Co<sub>3</sub>Cl: ML-estimated modulus of elasticity = 181 GPa